{"compound": "Mo3Bi2", "space_group": "R-3c", "method": "ML-r²SCAN", "bare conduction-electron plasma energy Ep [eV]": 2.69}
{"compound": "HfSc2Cu2Si4Au5", "space_group": "C2/m", "method": "ML-r²SCAN", "bare conduction-electron plasma energy Ep [eV]": 3.31}
{"compound": "W4Nb2B5", "space_group": "C2/m", "method": "ML-r²SCAN", "bare conduction-electron plasma energy Ep [eV]": 5.23}
{"compound": "YAg2Ge2", "space_group": "P4/nmm", "method": "ML-r²SCAN", "bare conduction-electron plasma energy Ep [eV]": 4.39}